ScHf4C4N (I4/mmm) by ML-DFT-r2SCAN => imaginary part of the dielectric constant due to interband transitions at 2 eV 12.4
LaPd2B2C (I4/mmm) by ML-DFT-r2SCAN => imaginary part of the dielectric constant due to interband transitions at 2 eV 10.8
cubic ZnNi₆O₈ (Fm-3m) by ML-DFT-r2SCAN => imaginary part of the dielectric constant due to interband transitions at 2 eV 4.27
La2MgRuC (P4/mmm) by ML-DFT-r2SCAN => imaginary part of the dielectric constant due to interband transitions at 2 eV 17.0
tetragonal Ti₂Pt₃WAu₄ (P4/nmm) by ML-DFT-r2SCAN => imaginary part of the dielectric constant due to interband transitions at 2 eV 23.6
Y2NiRuZn (Imm2) by ML-DFT-r2SCAN => imaginary part of the dielectric constant due to interband transitions at 2 eV 18.8
LaCu5Al7 (Imm2) by ML-DFT-r2SCAN => imaginary part of the dielectric constant due to interband transitions at 2 eV 32.9
tetragonal Pd₆NiRu (I4/mmm) by ML-DFT-r2SCAN => imaginary part of the dielectric constant due to interband transitions at 2 eV 22.7
Sr9Zn4InPd (Imm2) by ML-DFT-r2SCAN => imaginary part of the dielectric constant due to interband transitions at 2 eV 9.2
Pd3Pt4Ge (I4/mmm) by ML-DFT-r2SCAN => imaginary part of the dielectric constant due to interband transitions at 2 eV 23.5
hexagonal Rh₇B₃ (P6₃mc) by ML-DFT-r2SCAN => imaginary part of the dielectric constant due to interband transitions at 2 eV 22.0
tetragonal BaPt₂GeSb (I4mm) by ML-DFT-r2SCAN => imaginary part of the dielectric constant due to interband transitions at 2 eV 12.5
tetragonal LaOs₂GeP (I4mm) by ML-DFT-r2SCAN => imaginary part of the dielectric constant due to interband transitions at 2 eV 12.1
tetragonal LaSc₂Ge₃ (P4/mmm) by ML-DFT-r2SCAN => imaginary part of the dielectric constant due to interband transitions at 2 eV 17.1
trigonal Ba₂SrFe₆Co₁₀Rh (P-31m) by ML-r2SCAN+rVV10 => imaginary part of the dielectric constant due to interband transitions at 2 eV 18.1
Cu6ZnSi (Fm-3m) by ML-DFT-r2SCAN => imaginary part of the dielectric constant due to interband transitions at 2 eV 7.0